orthorhombic Sr4ZrPd2Pt3 (No. 71) was studied in ML-r2SCAN meta-GGA, where its bulk modulus equals 62 GPa.
Ca2MgAg3S3F3 (Pcca) was studied in ML-r²SCAN+rVV10, where its effective mass (holes) equals 1.24 m₀.